Machine-learning estimates, not calculations

estimated HSE06 run on bixbyite In2O3, 1NN complex of Be on the In sublattice with substitutional Si on the In site finished: energy lowering upon pairing, Be_In(0) + Si_In(+1) → Be_In–Si_In(+1) = 0.72 eV
ML-estimated HSE06 run on silicon, complex of F substituting for Si and an extra, interstitial N atom finished: fixed-charge binding energy (q = +1) = 2.89 eV
ML-HSE06 run on polar orthorhombic HfO2, N_int(-3) finished: diffusion barrier = 1.31 eV
ML-HSE06 run on fluorite CaF2, vacant F site beside a Se atom occupying a F site (remark: shallow levels aren't counted) finished: +4/+3 ionization level above the VBM = 1.12 eV
surrogate r2SCAN run on SiC, Y substituting Si and migrating via a Si vacancy in charge state +1, 4H finished: kinetic barrier to long-range diffusion = 5.69 eV
ML-predicted HSE06 run on Al2O3 (R-3c), Mo migration by the interstitial mechanism, corundum, charge +1 finished: migration enthalpy = 2.99 eV
estimated HSE06 run on Hf0.5Zr0.5O2 in hafnia's polar orthorhombic form, with Hf and Zr in alternate (001) planes, nearest-neighbour configuration of Mn on the Hf sublattice and W occupying one Hf site finished: binding energy (positive if they attract) (Mn_Hf(-3) + W_Hf(-1) → Mn_Hf–W_Hf(-4)) = -0.1 eV
estimated HSE06 run on AlAs, Be(i)^0, zinc-blende finished: migration barrier = 0.97 eV
ML-predicted HSE06 run on tetragonal SrTiO3, complex of Fe at a site normally held by Ti and an interstitial H atom at nearest-neighbour separation finished: binding energy (positive if they attract) (Fermi level at the conduction band's bottom) = 0.25 eV
ML-estimated HSE06 run on hafnon (HfSiO4), Si_Hf substitutional defect in the first coordination shell of substitutional C on the Hf site finished: binding energy for C_Hf(+1) + Si_Hf(0) → C_Hf–Si_Hf(+1) = 1.2 eV
estimated HSE06 run on bulk hexagonal BN, complex of Ga replacing a B atom and Li replacing a B atom finished: complex binding energy for total charge -2 = 0.18 eV
estimated HSE06 run on wurtzite GaN, Ca substituting for Ga and Nb occupying one Ga site side by side finished: binding energy (positive if they attract) (Fermi level at the conduction band's bottom) = 0.22 eV
estimated HSE06 run on zinc-blende ZnTe, Cr_i-Cu_i pair (remark: shallow levels aren't counted) finished: transition level above valence band (+2/+1) = 0.51 eV
estimated HSE06 run on CuAu-I ordered InGaAs2 (P-4m2), Sb_Ga substitution next to Si on the In site, an ordered alloy (remark: shallow levels aren't counted) finished: ε(+3/+1) − E_V = 0.54 eV
estimated hybrid DFT (HSE06) run on Si2N2O (Cmc21), vacancy of O next to interstitial vanadium (V, which isn't a vacancy) finished: binding energy (positive if they attract) (v_O(0) + vanadium_i(0) → v_O–vanadium_i(0)) = 1.91 eV
estimated HSE06 run on zircon-type ZrSiO4, La_Zr-Ta_Si complex finished: charge-conserving binding energy for La_Zr(0) + Ta_Si(+1) → La_Zr–Ta_Si(+1) = 0.16 eV
ML-predicted HSE06 run on zinc-blende InP (F-43m), oxygen on the phosphorus site paired with a Mn_i interstitial (remark: shallow levels aren't counted) finished: CBM-referenced depth of ε(+2/+1) = 0.79 eV
ML-estimated HSE06 run on AlN (P63mc), As hopping via vacancies, wurtzite, on N's site, paired with a vacancy of N, charge -1 finished: rate-limiting migration barrier = 4.96 eV
ML-HSE06 run on β-Si3N4, 1NN complex of Sb occupying one Si site with substitutional Ti on the Si site (remark: shallow levels aren't counted) finished: -1/-2 ionization level above the VBM = 4.1 eV
estimated r2SCAN run on SiO2 (P3221), Se hopping via vacancies, α-quartz, on O's site, paired with a vacancy of O, charge 0 finished: migration barrier = 4.9 eV
ML-predicted HSE06 run on zinc-blende GaSb, single Ge atom replacing Ga next to the Mn_i defect finished: binding energy of the complex formed via Ge_Ga(+1) + Mn_i(+1) → Ge_Ga–Mn_i(+2) = -0.15 eV
surrogate HSE06 run on hexagonal La2O3, first-neighbour pair formed by Ti at a site normally held by La and the Cu_i defect (remark: shallow levels aren't counted) finished: thermodynamic +2/+1 level above the valence band = 3.73 eV
surrogate HSE06 run on rutile TiO2 (P42/mnm), F atom occupying an O site next to an extra, interstitial Mn atom (remark: shallow levels aren't counted) finished: +5/+4 thermodynamic level (from VBM) = 1.1 eV
ML-estimated HSE06 run on monoclinic ZrO2, nearest-neighbor pair of interstitial Be and Ta at a Zr site (remark: shallow levels aren't counted) finished: ε(+1/0) measured down from the conduction band edge = 0.7 eV